# Machine-learning estimates for real and hypothetical materials

Crystal  Space group  Case  Method  Remark  Result
LiPdPtSb  P4/nmm  -  ML-r²SCAN  -  bare plasma frequency ω_pl 6.1 eV
Ti2Ga3/BeTe(001) contact  -  -  ML-r²SCAN  -  interfacial energy per unit area (γ_int) 0.9 J/m²
Ce12MgNiN16  I4/mmm  V_N⁰, nitrogen chemical potential at its upper limit  ML-r²SCAN  -  formation enthalpy 0.4 eV
CdMnGa4S8  P-4  -  ML-HSE06  -  predicted E_gap 3.4 eV
ZnSiN2  Pna21  N on Zn's site  ML-DD-RSH-CAM  further charges may be stable  charge-state transition level (+/0) referenced to the VBM 2.3 eV
Ca3(BO3)2  R-3c  Sn on B's site  ML-r2SCAN with HSE06 band edges  further charges may be stable  charge-state transition level (0/-) referenced to the VBM 3.4 eV
Ge23Sb2TeRuO50  P-3m1  -  ML-r²SCAN  -  predicted E_gap 0.7 eV
LiGa2NiSn2Ge2  P-3m1  (0001)-oriented surface  ML-r²SCAN  -  WF 3.4 eV
Ca2La2O5  C2/m  (001)-oriented surface  ML-r²SCAN  -  surface energy σ 0.8 J/m²
TiSb3  Immm  -  ML-r2SCAN, from the Fermi surface  -  mean plasma frequency 3.3 eV
SrThO3  Pnma  -  ML-HSE06  -  predicted E_gap 5.7 eV
Cs2GaH3P4O14  P21/c  -  ML-r²SCAN  -  valence-band hole effective mass 17 m₀
IrGe/InGaP2(110) contact  -  -  ML-r²SCAN  -  interfacial energy per unit area (γ_int) 0.7 J/m²
P63mc BeO(11-20) on R3m ZrCl2(0001)  -  -  ML-r2SCAN+rVV10  this method failed a lab check  work of separation 0.2 J/m²
Ba3Fe4O9  P-1  (10-2)-oriented surface, from the bulk band edges  ML-r²SCAN  -  ionization potential (IP) 4.5 eV
Ti11TlReSb15Au3  I-4m2  -  ML-r2SCAN+rVV10  -  compression modulus 101 GPa
In0.1875Al0.1875Ga0.625As0.5Sb0.5/In0.3125Al0.6875As, strained to InP (001)  -  -  ML-HSE06+SOC  this method failed a lab check  band offset CBM(In0.3125Al0.6875As) − CBM(In0.1875Al0.1875Ga0.625As0.5Sb0.5) 0.2 eV
crystalline Os3YAg4/ZrO2 interface  -  -  ML-r²SCAN  a learned potential made the glass  ideal work of separation with unrelaxed surfaces 2.0 J/m²
largely disordered CrMg/HfO2 interface, with 4.5 O/nm² at the interface  -  -  ML-r²SCAN  a learned potential made the glass  ideal work of separation with unrelaxed surfaces 3.3 J/m²
Y5Ni4Ir  P4/mmm  -  ML-r²SCAN  -  bare plasma frequency ω_pl 5.0 eV
As2S3  P21/c  F_S  ML-r2SCAN+rVV10 with HSE06 band edges  further charges may be stable  charge-state transition level (+/0) referenced to the VBM 1.3 eV
1L BiOI on a PdBi2 electrode  -  -  ML-r2SCAN+rVV10  -  work of separation without relaxation 0.3 J/m²
cubic Ni3Si(100)/cubic BAs(110) interface  -  -  ML-r2SCAN+rVV10  this method failed a lab check  work of separation 3.3 J/m²
amorphous SiO2/HfO2 with an oxide layer of 75% Eu and 25% Ga  -  -  ML-r²SCAN  a learned potential made the glass; this method failed a lab check; the HfO2 is largely crystalline  threshold voltage shift ΔV_th -0.33 V